Predictions of a model fitted to DFT for materials that may not exist (not first-principles results)

We ran ML-r2SCAN+rVV10 with HSE06 band edges on cubic TiC (100)/orthorhombic CaNb2O6 (110) (remark: this method failed a lab check) and found that its Schottky barrier to the valence band is 3.71 eV.
We ran ML-r2SCAN+rVV10 with HSE06 band edges on Fm-3m Th(110) on Cc Cu2GeSe3(010) (remark: this method failed a lab check) and found that its Schottky barrier to the valence band is 0.64 eV.
We ran ML-r2SCAN+rVV10 with HSE06 band edges on cubic V3Sb (111)/trigonal BaMg2Sb2 (0001) (remark: this method failed a lab check) and found that its Schottky barrier to the valence band is 0.80 eV.
We ran ML-r2SCAN+rVV10 with HSE06 band edges on cubic Au (110)/orthorhombic Cd2GeAs4 (001) (remark: this method failed a lab check) and found that its Schottky barrier to the valence band is 0.21 eV.
When P63/mmc RhTe(10-10) on P21/m ZrS3(001) is calculated with ML-r2SCAN+rVV10 with HSE06 band edges (remark: this method failed a lab check), the Schottky barrier to the valence band is 1.59 eV.
We ran ML-r2SCAN+rVV10 with HSE06 band edges on rhombohedral PtCoO2 (01-12)/cubic Ag2MoO4 (111) (remark: this method failed a lab check) and found that its Schottky barrier to the valence band is 1.49 eV.
We ran ML-r2SCAN+rVV10 with HSE06 band edges on rhombohedral PtCoO2 (0001)/cubic KCl (100) (remark: this method failed a lab check) and found that its Schottky barrier to the valence band is 5.07 eV.
When tetragonal MoB (001)/rhombohedral RbNdSe2 (0001) is calculated with ML-r2SCAN+rVV10 with HSE06 band edges (remark: this method failed a lab check; 4f levels left out), the Schottky barrier to the valence band is 0.06 eV.
When Im-3m W(110) on Fd-3m Ca2Ta2O7(110) is calculated with ML-r2SCAN+rVV10 with HSE06 band edges (remark: this method failed a lab check), the Schottky barrier to the valence band is 2.41 eV.
When P6/mmm BaAg5(0001) on R-3m B6P(0001) is calculated with ML-r2SCAN+rVV10 with HSE06 band edges (remark: this method failed a lab check), the Schottky barrier to the valence band is 1.90 eV.
When rhombohedral As (0001)/orthorhombic LaRhO3 (001) is calculated with ML-r2SCAN+rVV10 with HSE06 band edges (remark: this method failed a lab check), the Schottky barrier to the valence band is 1.37 eV.
We ran ML-r2SCAN+rVV10 with HSE06 band edges on R32 Ni3Se2(10-11) on Ibam SiSe2(010) (remark: this method failed a lab check) and found that its Schottky barrier to the valence band is 1.93 eV.
We ran ML-r2SCAN+rVV10 with HSE06 band edges on cubic Au (111)/tetragonal MgTa2O6 (100) (remark: this method failed a lab check) and found that its Schottky barrier to the valence band is 3.75 eV.
We ran ML-r2SCAN+rVV10 with HSE06 band edges on tetragonal Cr5B3 (101)/monoclinic CaAl4O7 (100) (remark: this method failed a lab check) and found that its Schottky barrier to the valence band is 4.25 eV.
When cubic LaSe (100)/rhombohedral GaGeTe (0001) is calculated with ML-r2SCAN+rVV10 with HSE06 band edges (remark: this method failed a lab check), the Schottky barrier to the valence band is 0.58 eV.
We ran ML-r2SCAN+rVV10 with HSE06 band edges on monoclinic MoO2 (010)/orthorhombic SiB3 (110) (remark: this method failed a lab check) and found that its Schottky barrier to the valence band is 1.04 eV.
We ran ML-r2SCAN+rVV10 with HSE06 band edges on P4/mmm TiAlN2(001) [rock salt (100)] on P-3m1 MgAl2C2(0001) (remark: this method failed a lab check) and found that its Schottky barrier to the valence band is 1.67 eV.
When tetragonal Mo2B (211)/cubic ZnAl2O4 (100), fit 3 is calculated with ML-r2SCAN+rVV10 with HSE06 band edges (remark: this method failed a lab check), the Schottky barrier to the valence band is 3.84 eV.
We ran ML-r2SCAN+rVV10 with HSE06 band edges on tetragonal TiSb2 (110)/cubic NaI (110) (remark: this method failed a lab check) and found that its Schottky barrier to the valence band is 2.49 eV.
We ran ML-r2SCAN+rVV10 with HSE06 band edges on tetragonal RuO2 (100)/cubic PbTe (100) (remark: this method failed a lab check) and found that its Schottky barrier to the valence band is 0.16 eV.
When hexagonal La (0001)/monoclinic GdTaO4 (001) is calculated with ML-r2SCAN+rVV10 with HSE06 band edges (remark: this method failed a lab check; 4f levels left out), the Schottky barrier to the valence band is 4.80 eV.
When orthorhombic CuSe2 (101)/cubic BaO (100) is calculated with ML-r2SCAN+rVV10 with HSE06 band edges (remark: this method failed a lab check), the Schottky barrier to the valence band is 0.68 eV.
When Fm-3m Co(110) on F-43m ZnSe(111)A is calculated with ML-r2SCAN+rVV10 with HSE06 band edges (remark: this method failed a lab check), the Schottky barrier to the valence band is 1.21 eV.
We ran ML-r2SCAN+rVV10 with HSE06 band edges on cubic FeCo (110)/cubic ZnSe (111)A (remark: this method failed a lab check) and found that its Schottky barrier to the valence band is 1.35 eV.